Estimates, from a fitted model

For each compound: ML-estimated band gap [electron volts]; ML-estimated highest optical phonon frequency [cm-1]
Cs2Hg0.94Cd0.06Se2 2.8 215
Pr2SmGdO6 4.7 595
Ba1.98Mg0.02NiWO6 3.2 820
ZnAg2GeSe4 1.6 273
Ge0.53Sn0.47S 1.4 316
Sr2CaMoS6 1.6 454
Sr5(Bi7O13)2 2.8 632
La3GaSi0.5Te5.25S1.75 1.1 392
BaLi2Ge0.58Sn0.42Se4 2.2 387
Er3S4F (C2/c, #15) 2.5 339
Pr4Si3O4 0.72 527
Tb4Ge3S6O6 (R-3, #148) 3.3 708
Li0.12CuN1.9Bi0.1 (R-3m, #166) 1.8 1474
Sr0.08Zn0.92C2S2N2 4.2 2044
Ti0.87Zr0.13O2 3.2 828
CoC6Cl8 3.5 1363